cubic Al3Ga2Si3Ti2 (space group Pm-3m, No. 221)
functional: ML-r2SCAN meta-GGA
reflection dip wavelength λ_dip: 490 nm

monoclinic AgB3H16N5P3 (space group P21, No. 4)
functional: ML-HSE06 hybrid DFT
electronic polarizability: 25.7 Å³ per formula unit

rhombohedral Ba4HfSi19Zn3 (space group R3c, No. 161)
functional: ML-r2SCAN meta-GGA
density of states at the Fermi level: 0.201 per eV per atom

ZnGa2O3Se (space group P1)
functional: ML-r2SCAN+rVV10 and r2SCAN
hole polaron stabilization energy: 134 meV